# A fitted model's guesses for known or invented materials (not simulated directly)

[ML-DFT (r2SCAN)] In3La3Nb2Pt (P-62m) (remark: probably metallic, and in good metals electrons carry most of the heat): minimum lattice thermal conductivity κ_min = 0.49 W/(m K)
[ML-DFT (r2SCAN)] Pr3Tl5 (Cmcm) (remark: probably metallic, and in good metals electrons carry most of the heat): minimum lattice thermal conductivity κ_min = 0.35 W/(m K)
[ML-DFT (r2SCAN)] Hf2N2O (Immm): minimum lattice thermal conductivity κ_min = 1.1 W/(m K)
[ML-DFT (r2SCAN)] CoNd6Te2 (P-62m) (remark: probably metallic, and in good metals electrons carry most of the heat): minimum lattice thermal conductivity κ_min = 0.43 W/(m K)
[ML-r²SCAN+U+rVV10] Cs3I5Mn (I4/mcm): minimum lattice thermal conductivity κ_min = 0.21 W/(m K)
[ML-DFT (r2SCAN)] AgAlCa6 (I4/mmm) (remark: probably metallic, and in good metals electrons carry most of the heat): minimum lattice thermal conductivity κ_min = 0.51 W/(m K)
[ML-DFT (r2SCAN)] Cu2CoSi (P63/mmc) (remark: probably metallic, and in good metals electrons carry most of the heat): minimum lattice thermal conductivity κ_min = 1.3 W/(m K)
[ML-DFT (r2SCAN)] Ir2LiNi (P4mm) (remark: probably metallic, and in good metals electrons carry most of the heat): minimum lattice thermal conductivity κ_min = 1.0 W/(m K)